Rough figures, taken from calculations and perturbed at random

Within approximate HSE06, Ba on the Hf sublattice and C on the O sublattice side by side in monoclinic HfO2 (remark: Ba_Hf–C_O(-2) has rearranged away from the named sites; the host may rearrange around Ba_Hf–C_O(-2)) is found to have a binding energy of the pair in charge state -2 of 2.01 eV.
Within approximate HSE06, a complex of Mg on the Si site and interstitial O in 4H-SiC is found to have a binding energy (positive if they attract) (Mg_Si(0) + O_i(0) → Mg_Si–O_i(0)) of 1.8 eV.
Within approximate HSE06, a vacancy left by a missing As atom and Zn substituting for Ga on neighbouring sites in In0.5Ga0.5As, with In and Ga in alternate (001) planes (the real alloy is mostly random) is found to have a binding energy (positive if they attract) (Zn_Ga(-1) + v_As(+1) → Zn_Ga–v_As(0)) of 0.58 eV.
Within approximate HSE06, C on the N sublattice in the first coordination shell of C substituting for N in w-AlN is found to have a binding energy evaluated at the conduction band's bottom of -0.36 eV.
Within approximate HSE06, a nearest-neighbor pair of a V_Zr vacancy and a W_Hf substitution in Hf0.5Zr0.5O2 in hafnia's polar orthorhombic form, with Hf and Zr in alternate (001) planes (remark: v_Zr can rearrange into a lower defect; a level of W_Hf–v_Zr may be missing) is found to have a complex binding energy, W_Hf(0) + v_Zr(-4) → W_Hf–v_Zr(-4) of 0.75 eV.
The nearest-neighbour pair of F at a site normally held by O and an empty N lattice site in orthorhombic Si2N2O was studied in approximate HSE06 (remark: F_O–v_N(0) can rearrange into a lower defect; F_O–v_N can rearrange into a lower defect; v_N can rearrange into a lower defect), where its stabilization energy of the pair in F_O(+1) + v_N(-1) → F_O–v_N(0) equals 1.77 eV.
Within approximate HSE06, P at a N site paired with interstitial Li in wurtzite GaN (P63mc) is found to have a binding energy for P_N(0) + Li_i(+1) → P_N–Li_i(+1) of 0.16 eV.
Within approximate HSE06, the nearest-neighbour pair of Be at a site normally held by Ga and the Mg-on-Ga substitution in monoclinic Ga2O3 (remark: the host may rearrange around Be_Ga–Mg_Ga(+1)) is found to have a complex binding energy with E_F at the host's own trapped hole's level of 0.86 eV.
Within approximate HSE06, Cu on Ga's site next to Mg on Ga's site in zinc-blende GaAs is found to have a binding energy of the pair in charge state -3 of -0.56 eV.
Within approximate HSE06, a B_Si substitution paired with Y replacing a Hf atom in hafnon, HfSiO4 is found to have a defect-pair binding energy for B_Si(-1) + Y_Hf(-1) → B_Si–Y_Hf(-2) of 0.26 eV.
Within approximate HSE06, a nearest-neighbor pair of a V_Cd vacancy and substitutional fluorine on the tellurium sublattice in cubic CdTe is found to have a fixed-charge binding energy (q = +1) of 0.64 eV.
Within approximate HSE06, O occupying one S site paired with a single H interstitial at nearest-neighbour distance in 2H-WS2 (P63/mmc) is found to have a E_B (neutral) of 0.83 eV.
The nearest-neighbour pair of P substituting for Ge and one B atom in place of a host Si atom in zinc-blende SiGe (an ordered alloy) was studied in approximate HSE06 (remark: B_Si–P_Ge(0) can rearrange into a lower defect; B_Si(-1) can rearrange into a lower defect), where its Fermi-level-dependent binding energy at the valence band's top equals 0.15 eV.
A single Al atom replacing Zn next to one Na atom in place of a host Zn atom in zinc-blende ZnS (F-43m) was studied in approximate HSE06, where its binding energy when E_F lies at mid-gap equals 0.39 eV.
Substitutional P on the Ge site immediately neighbouring a single Ga atom replacing Ge in germanium was studied in approximate HSE06, where its binding energy at E_F = the valence band's top equals 0.92 eV.
Within approximate HSE06, C at a site normally held by Si adjacent to Sn on the Si sublattice in silicon is found to have a reaction energy gain for C_Si(0) + Sn_Si(0) → C_Si–Sn_Si(0) of 0.33 eV.
Substitutional Ga on the Zn site next to the Li_Zn substitutional defect in InGaZnO4 (P2/m) (an ordered alloy) was studied in approximate HSE06, where its pair binding energy at total charge 0 equals 0.35 eV.
Within approximate HSE06, the N_P-Si_In pair in zinc-blende InP (F-43m) is found to have a fixed-charge binding energy (q = +1) of 0.26 eV.
Within approximate HSE06, a nearest-neighbor pair of a vacant O site and F at an O site in wurtzite BeO (P63mc) is found to have an energy lowering upon pairing, F_O(+1) + v_O(0) → F_O–v_O(+1) of 0.12 eV.
Within approximate HSE06, the nearest-neighbour configuration of Y substituting for Zr and La on the Zr sublattice in monoclinic ZrO2 is found to have a binding energy (Fermi level at mid-gap) of -0.12 eV.
Within approximate HSE06, N replacing an O atom paired with Ta in place of one Sn atom in rutile SnO2 is found to have a binding energy (positive if they attract) (between neutral defects) of 0.99 eV.
The N-on-O substitution adjacent to substitutional C on the O site in α-Al2O3 was studied in approximate HSE06 (remark: the host may rearrange around C_O–N_O(+3)), where its binding energy (positive if they attract) (C_O(+3) + N_O(0) → C_O–N_O(+3)) equals 3.46 eV.
Within approximate HSE06, the nearest-neighbour configuration of Ge on the Si sublattice and Ge substituting for Si in beta-Si3N4 is found to have a neutral binding energy of 0 eV.
N on O's site next to Y on Zr's site in zircon (ZrSiO4) was studied in approximate HSE06, where its binding energy, neutral complex from neutral partners equals 1.64 eV.